Estimated by a model fitted to DFT

niobium carbide (100)/hexagonal carbon(0001)
functional: surrogate r²SCAN+rVV10
W_sep: 0.58 J m-2

Zr2Se(110)/hafnium monosilicide (001)
functional: surrogate r²SCAN+rVV10
W_sep: 2.89 J m-2